This document contains no calculations or measurements, only machine-learned estimates of what each named method would give. Some random noise has been added.

Entry for C at an interstitial site added to a single B3V defect in silicon (remark: all defects neutral): estimated HSE06 incremental interstitial binding energy = 3.5 eV.
In the case of the Te_Si substitutional defect at the junction of Ru and Si(110) (remark: an idealized interface), the segregation energy (best interface site versus semiconductor bulk, negative values favour pile-up) from estimated r2SCAN is about -1.62 eV.
If you need the relaxed separation energy per unit area for NiAl(110) deposited over 9.6e14 atoms/cm² of O on HfO2(111) (baddeleyite structure) (remark: not checked against measurements), estimated r2SCAN gives 1.68 J/m².
The dopant segregation energy (positive if the dopant prefers the semiconductor interior to every interface site) for the Cu interstitial at the buried interface of Al-covered Ge(001) (remark: an idealized interface), according to estimated r2SCAN, is about -2.0 eV.
As for the Ru(0001)/CuAl2-type Ni2B(101) boundary decorated with Zr at a dose of 3.1e14 cm^-2 (remark: this method has passed no lab check, and failed one on pairs that react), the relaxed adhesion energy (work per area to split the interface, minimized over which surface keeps the impurity) with estimated r2SCAN+rVV10 comes out at 4.4 J/m².
What does estimated r2SCAN give for the interfacial segregation energy (energy at the preferred interface site, taking the semiconductor interior as zero) of B substituting for Si at the plane of contact between Cr3Si (A15) and Si(001) (remark: an idealized interface)? about -1.3 eV.
This section concerns Pt(111) on B-ended ReB2(0001) (rhenium diboride structure) with H at an areal density of 9.8 nm^-2 between them (remark: not checked against measurements), whose film-substrate work of separation (including relaxation, with the impurity remaining on the surface where it is more stable) in estimated r2SCAN is 2.1 J/m².
The estimated HSE06 prediction for the neutral-pair binding energy (positive when the pair is more stable than its separate neutral parts) of the nearest-neighbour pair of the Sb_O substitutional defect and a single P atom replacing O in SnO2 is about 1.2 eV.
For the interfacial work of separation (both surfaces relaxed, impurity retained by the one that binds it more strongly) for Au(001) on FeSi-type CoSi(110) with 9.8 atoms of O per square nanometre trapped beneath the film (remark: not checked against measurements), the estimated r2SCAN value is about 0.33 J/m².
For the Rh(111)/In2O3(0001) (corundum structure) stack with Cl at a coverage of 1/3 ML between the layers (remark: this method failed a lab check: a work of adhesion's change between two substrates), the relaxed work of adhesion at the estimated r2SCAN+rVV10 level of theory is about 0.46 J/m².
Property: separation energy per unit area (after relaxation, impurity kept on the side that minimizes the energy); system: Ni(111) bonded to fluorite-type BaF2(111) with a sheet density of 6.1e14 O atoms per cm² in between (remark: not checked against measurements); estimated r2SCAN value: 0.54 J/m2.
Our estimated HSE06 estimate of the interstitial-to-cluster binding energy for the defect in Si made by adding the B_i defect to a single S2V defect (remark: all defects neutral) is about 3.58 eV.
